# Surrogate-model predictions for materials that may not exist (not first-principles results)

ML-r2SCAN+rVV10 run on tetragonal Sm₄Cu₅P₇ in I4̄2m finished: rigidity modulus = 59 GPa